Machine-learning estimates, not calculations

With ML-r2SCAN+rVV10, we obtain for Pnma Cr3C2(001) on P6/mmm NbB2(0001) a work of interfacial separation of 5.4 J/m2.
With ML-r2SCAN+rVV10, we obtain for Pd(111) on ZnF2(100) (rutile structure) (remark: this method has passed no lab check, and failed one on pairs that react) a work of separation (WoS) of 0.6 J/m2.